# Approximate values from a learned model for possibly hypothetical materials

According to ML-r2SCAN, Y₈Co₁₂Ni₅Ir₂ (R3m, No. 160) has a plasma frequency ω_p of 1.99 eV.
At the ML-r2SCAN level, HfNiPtAl (F4̄3m, No. 216) shows a plasma frequency ω_p of 4.81 eV.
At the ML-r2SCAN+rVV10 level, BiMo3Te3 (Imma) shows a plasma frequency ω_p of 1.96 eV.
According to ML-r2SCAN, Sr₉Mg₃In₇N₇ (P2₁/m, No. 11) has a ħω_p (r²SCAN) of 2.34 eV.
According to ML-r2SCAN, V₃Rh₃Ir₂ (Pmmm, No. 47) has a plasma frequency ω_p of 4.65 eV.
According to ML-r2SCAN+rVV10, Ga₃Te₂ (P3̄m1, No. 164) has a plasma frequency ω_p of 2.94 eV.
At the ML-r2SCAN level, ordered Ta₀.₅Nb₀.₅Ag₆Au (I4/mmm, No. 139) shows a plasma frequency ω_p of 3.87 eV.
According to ML-r2SCAN, Sc₄Ag₂In₅ (P2/m, No. 10) has a plasma frequency ω_p of 3.53 eV.